A fitted model's guesses (not simulated directly):

ML-r2SCAN predicts that orthorhombic CuGePd3Pt8W2 [C222, orthorhombic] has a site magnetic moment (max.) of 0.24 μ_B.
ML-r2SCAN+rVV10 gives orthorhombic Bi15Pt3N2 [C222, orthorhombic] an interband part of Im ε(ω) at a photon energy of 0.5 eV of 69.
ML-r2SCAN gives monoclinic Nb8AlC4 [C2/m, monoclinic] an interband part of Im ε(ω) at a photon energy of 1.25 eV of 31.
ML-HSE06 predicts that orthorhombic CuBSeTe [Imm2, orthorhombic] has a sub-bandgap reflectance of 0.24.
ML-r2SCAN+rVV10 gives rhombohedral Be4MgTe5 [R-3m, rhombohedral] an electron effective mass mn* (density of states) of 0.9 m0.
ML-r2SCAN predicts that NbSB [Pmma] has an optical reflectivity R at 633 nm of 43 %.
ML-HSE06 predicts that monoclinic Li9Fe6Bi2P3O21 [Cm, monoclinic] has a predicted smallest valence-to-conduction band separation at the same k-point of 2.5 eV.
ML-r2SCAN gives triclinic NaCaP3O9 [P-1, triclinic] a 13 component of the elastic stiffness tensor in Voigt notation of 32 GPa.
ML-HSE06 predicts that monoclinic BiH3Mg2O6 [C2/m, monoclinic] has a cell volume per atom of 10.0 Å³ per atom.
ML-r2SCAN predicts that monoclinic Ca2PdBa2 [C2/m, monoclinic] has a solar energy absorption of an opaque layer of 41 %.
ML-r2SCAN+U shifted to the HSE06 gap predicts that monoclinic MnHg(PO4)2 [P2_1/m, monoclinic] has a long-wavelength Δn of 0.16.
ML-r2SCAN with HSE06 band edges predicts that Si (111) with a LaNi3 overlayer, with segregated As (remark: this method failed a lab check) has an EF − Ev at the interface of 0.8 eV.
ML-HSE06 predicts that triclinic Ba2SrTe4 [P-1, triclinic] has a predicted smallest valence-to-conduction band separation at the same k-point of 1.6 eV.
ML-r2SCAN+rVV10 predicts that monoclinic C2H2BF3BrN [P2_1/c, monoclinic] has a spin-orbit-corrected formation energy per atom of -1.3 eV/atom.
ML-r2SCAN with spin–orbit coupling predicts that monoclinic La11As5O28 [Pm, monoclinic] has a conduction-band spin splitting Δc of 0 meV.
ML-r2SCAN gives tetragonal La2TaSnC [P4/mmm, tetragonal] a cohesive energy per atom of 5.8 eV/atom.